# Predictions of a model fitted to DFT for known or invented materials

ML-r2SCAN+U shifted to the HSE06 gap run on FeTi(AsO4)2 (space group P21/m) finished: estimated onset–gap separation (E_onset − E_gap) = 0.142 eV
ML-r2SCAN with spin–orbit coupling run on Cs2SrSnCl6 (space group Fm-3m) finished: r2SCAN E_g w/ SOC = 3.75 eV
ML-DFT-r2SCAN run on tetragonal Sc₄AsSe₃ (space group I4/mmm, #139) finished: bulk modulus = 88 GPa
ML-DFT-r2SCAN run on UPd6Sn (space group P4/mmm) finished: electrical resistivity times electron mean free path (ρ·λ) for transport along the best axis = 22.3 ×10⁻¹⁶ Ω m²
ML-DFT-r2SCAN run on orthorhombic V₄Co₃Ru (space group Pmmm, #47) finished: transverse contraction ratio = 0.309
ML-r2SCAN+rVV10 run on hexagonal BaGd (space group P6₃/mmc, #194) finished: volume magnetization μ_0M = 0.002 T
ML-r2SCAN+rVV10 run on B₁₃C₂(01-12) (R-3m) on Tb(10-11) (P6₃/mmc) finished: CPD = 1.80 eV
ML-DFT-r2SCAN run on La2Mg2ScTiPt6 (space group Pmmn) finished: bulk resistivity times mean free path along the axis where the product is largest = 30.8 ×10⁻¹⁶ Ω m²
ML-DFT-r2SCAN run on triclinic ScIr₄ZnGa₂ (space group P1, #1) finished: interband contribution to ε_2 at 0.75 eV = 24.8
ML-DFT-r2SCAN run on tetragonal BaCu₂B₂ (space group I4/mmm, #139) finished: bulk resistivity times mean free path along the axis where the product is largest = 48.7 ×10⁻¹⁶ Ω m²
ML-DFT-r2SCAN run on hexagonal La₃Zn₂Pd₃ (space group P6₃/mmc, #194) finished: ρλ = 21.5 ×10⁻¹⁶ Ω m²
ML-DFT-r2SCAN run on Ca2AuAl2 (space group I4/mmm) finished: ρλ = 16.7 ×10⁻¹⁶ Ω m²
ML-DFT-r2SCAN run on cubic InNiHg₈Rh₃ (space group Fm-3m, #225) finished: R(650 nm) = 55.7 %
ML-DFT-r2SCAN run on Sr2Cu3InAl4 (space group P-4m2) finished: interband contribution to ε_2 at 2 eV = 14.1
ML-r2SCAN+rVV10 run on Sc4AlZrC4 (space group P63/mmc) finished: electronic density of states at the Fermi level N(E_F) = 0.248 per eV per atom
ML-DFT-r2SCAN run on monoclinic La₆NiAu₂N (space group P2₁/c, #14) finished: net spin moment = 0.039 μ_B/atom
ML-DFT-r2SCAN run on orthorhombic Zn₄Sn₂Pd₃Pt₃ (space group Pca2₁, #29) finished: fraction of incident sunlight absorbed by an opaque specimen = 35.2 %
ML-r2SCAN+rVV10 run on monoclinic K₂NpS₃ (space group C2/m, #12) finished: maximum local spin magnetic moment μ_spin within a sphere = 2.97 Bohr magnetons
ML-r2SCAN+rVV10 run on BaNbO₃(110) (Pm-3m) on Tl(0001) (P6₃/mmc) finished: shortest nearest-neighbor distance across the interface = 2.73 Å
ML-r2SCAN with spin–orbit coupling run on monoclinic Se₈H₉NOS (space group Cc, #9) finished: magnitude of the conduction-band spin splitting = 4.3 meV
ML-DFT-r2SCAN run on monoclinic Bi₄PdO₇ (space group C2/m, #12) finished: vibrational free energy at 298 K = 4 meV atom⁻¹
ML-r2SCAN+U run on rhombohedral Ti₂AlVO₆ (space group R3, #146), T/K = 300 finished: κ_lat (grain size 100 nm) = 7.7 W/m·K
ML-r2SCAN+rVV10 run on orthorhombic K₂RhOCl₅ (space group Cmcm, #63) finished: band gap pressure coefficient = -37 meV/GPa
ML-DFT-r2SCAN run on trigonal Fr₃NaBe₂H₈ (space group P-3m1, #164) finished: energy separation between the two highest valence bands = 0.109 eV